Output of a DFT surrogate for known or invented materials (not calculations).

According to ML-r2SCAN+rVV10, Al₆P₂Se₅S (Cm, #8) has a predicted energy gap of 2.03 eV.

According to ML-HSE06+D3, RbNaLiAgTe₂ (P4mm, #99) has a predicted energy gap of 1.94 eV.